Machine-learning estimates for materials that may not exist:

When IrO4Pb (Cmmm) is calculated with ML-r2SCAN, the shear modulus G is 63 GPa.

We ran ML-r2SCAN on C4NbY4 (I4/m) (remark: without LO-TO splitting) and found that its highest Γ-point phonon frequency is 647 cm⁻¹.

When the interface of Al0.25Ga0.75As0.625Sb0.375 with Zn0.0625Cd0.9375S0.625Se0.375 on a (001) InP substrate is calculated with ML-HSE06 + spin-orbit coupling (remark: this method failed a lab check), the valence band offset (Al0.25Ga0.75As0.625Sb0.375 relative to Zn0.0625Cd0.9375S0.625Se0.375) is 1.4 eV.

We ran ML-r²SCANh on C14H4N2O8Zn2 (R3m) (remark: without LO-TO splitting) and found that its highest Γ-point phonon frequency is 3163 cm⁻¹.

We ran ML-HSEsol on CsNb2PTe10 (Pc) and found that its electronic part of the relative permittivity (ε_el) is 10.

We ran ML-r2SCAN on a-AlBBaOx (Al:B:Ba = 47:34:19) (remark: a learned potential made the glass) and found that its static k value is 8.

When amorphous Ti48La33Ge19 oxide is calculated with ML-r²SCAN+rVV10 (remark: a learned potential made the glass), the E-modulus is 93 GPa.

We ran ML-HSE06 + spin-orbit coupling on GaAs/Al0.25Ga0.75As on InAs(110) (remark: this method failed a lab check) and found that its valence band offset (GaAs relative to Al0.25Ga0.75As) is 0.1 eV.